# Values estimated by a neural network for known or invented materials

Q: What does ML-r2SCAN with HSE06 band edges give for LaIr₂ on Si(110), with interfacial Sc (remark: this method failed a lab check)?
A: The Schottky barrier height for electrons is 0.5 eV.

Task: estimate the ML-r2SCAN with HSE06 band edges result for ZrGa on InAlP₂(001) (remark: this method failed a lab check).
Answer: Schottky barrier height for electrons 1.0 eV

Q: What does ML-r2SCAN with HSE06 band edges give for ZrC on AlGaN2(0001) (remark: this method failed a lab check)?
A: The Schottky barrier height for electrons is 1.6 eV.

Task: estimate the ML-r2SCAN with HSE06 band edges result for LaB₆ on Si(001) (remark: this method failed a lab check).
Answer: Schottky barrier height for electrons 0.4 eV

Q: What does ML-r2SCAN with HSE06 band edges give for MgIr₂ on InP(001) (remark: this method failed a lab check)?
A: The Schottky barrier height for electrons is 0.3 eV.

Task: estimate the ML-r2SCAN with HSE06 band edges result for TaB on AlSb(110) (remark: this method failed a lab check).
Answer: Schottky barrier height for electrons 0.8 eV

Q: What does ML-r2SCAN with HSE06 band edges give for ScRh on SiGe(001) (remark: this method failed a lab check)?
A: The Schottky barrier height for electrons is 0.4 eV.

Task: estimate the ML-r2SCAN with HSE06 band edges result for AuGa₂ on O-terminated diamond(001) (remark: this method failed a lab check).
Answer: Schottky barrier height for electrons 3.5 eV

Q: What does ML-r2SCAN with HSE06 band edges give for Ca₅Si₃ on 4H-SiC(000-1) (remark: this method failed a lab check)?
A: The Schottky barrier height for electrons is 2.4 eV.

Q: What does ML-r2SCAN with HSE06 band edges give for V₃Ir on SiGe(001) (remark: this method failed a lab check)?
A: The Schottky barrier height for electrons is 0.7 eV.

Task: estimate the ML-r2SCAN with HSE06 band edges result for Zr₃Au on O-terminated diamond(110) (remark: this method failed a lab check).
Answer: Schottky barrier height for electrons 3.4 eV

Q: What does ML-r2SCAN with HSE06 band edges give for NiSi2 on β-Ga2O3(100) (remark: this method failed a lab check)?
A: The Schottky barrier height for electrons is 0.5 eV.

Q: What does ML-r2SCAN with HSE06 band edges give for TaRu on BeTe(001) (remark: this method failed a lab check)?
A: The Schottky barrier height for electrons is 1.9 eV.

Q: What does ML-r2SCAN with HSE06 band edges give for Fe on β-Ga₂O₃(100) (remark: this method failed a lab check)?
A: The Schottky barrier height for electrons is 0.3 eV.

Task: estimate the ML-r2SCAN with HSE06 band edges result for Cu₂Sb on diamond(001) (remark: this method failed a lab check).
Answer: Schottky barrier height for electrons 4.5 eV

Task: estimate the ML-r2SCAN with HSE06 band edges result for Nb₅Sb₄ on c-BN(001) (remark: this method failed a lab check).
Answer: Schottky barrier height for electrons 3.3 eV

Q: What does ML-r2SCAN with HSE06 band edges give for Zr2Ga on H-terminated diamond(001) (remark: this method failed a lab check)?
A: The Schottky barrier height for electrons is 4.7 eV.

Task: estimate the ML-r2SCAN with HSE06 band edges result for CoGa₃ on AlN(000-1) (remark: this method failed a lab check).
Answer: Schottky barrier height for electrons 2.7 eV

Q: What does ML-r2SCAN with HSE06 band edges give for Zr2Ag on H-terminated diamond(001) (remark: this method failed a lab check)?
A: The Schottky barrier height for electrons is 4.5 eV.

Q: What does ML-r2SCAN with HSE06 band edges give for Ag3Sn on Si(110) (remark: this method failed a lab check)?
A: The Schottky barrier height for electrons is 0.7 eV.

Q: What does ML-r2SCAN with HSE06 band edges give for LaGe on ZnO(000-1) (remark: this method failed a lab check)?
A: The Schottky barrier height for electrons is 0.0 eV.

Q: What does ML-r2SCAN with HSE06 band edges give for Ti₅Si₃ on ZnO(000-1) (remark: this method failed a lab check)?
A: The Schottky barrier height for electrons is 0.1 eV.

Task: estimate the ML-r2SCAN with HSE06 band edges result for LaIr₅ on GaSb(001) (remark: this method failed a lab check).
Answer: Schottky barrier height for electrons 0.3 eV

Task: estimate the ML-r2SCAN with HSE06 band edges result for Ta₂Co on Si(110) (remark: this method failed a lab check).
Answer: Schottky barrier height for electrons 0.5 eV

Task: estimate the ML-r2SCAN with HSE06 band edges result for Ta₂Se on SiGe(110) (remark: this method failed a lab check).
Answer: Schottky barrier height for electrons 0.6 eV

Task: estimate the ML-r2SCAN with HSE06 band edges result for NbB on diamond(111) (remark: this method failed a lab check).
Answer: Schottky barrier height for electrons 4.3 eV

Task: estimate the ML-r2SCAN with HSE06 band edges result for AuZn on Ge(001) (remark: this method failed a lab check).
Answer: Schottky barrier height for electrons 0.7 eV

Task: estimate the ML-r2SCAN with HSE06 band edges result for HfB₂ on AlGaN₂(10-10) (remark: this method failed a lab check).
Answer: Schottky barrier height for electrons 1.7 eV

Q: What does ML-r2SCAN with HSE06 band edges give for Nb3Te on SiGe(110) (remark: this method failed a lab check)?
A: The Schottky barrier height for electrons is 0.6 eV.

Task: estimate the ML-r2SCAN with HSE06 band edges result for TaPt₃ on Ge(001) (remark: this method failed a lab check).
Answer: Schottky barrier height for electrons 0.6 eV

Task: estimate the ML-r2SCAN with HSE06 band edges result for ErAu₂ on ZnO(000-1) (remark: this method failed a lab check; 4f levels left out).
Answer: Schottky barrier height for electrons 0.1 eV

Q: What does ML-r2SCAN with HSE06 band edges give for VSi₂ on 3C-SiC(110) (remark: this method failed a lab check)?
A: The Schottky barrier height for electrons is 0.5 eV.